{"compound": "Sr26MnO27", "space_group": "Fm-3m", "method": "ML-r2SCAN0", "predicted bandgap [eV]": 5.37}
{"compound": "FrK2Ag3HgF10", "space_group": "P-1", "method": "ML-r²SCAN", "predicted bandgap [eV]": 0.00}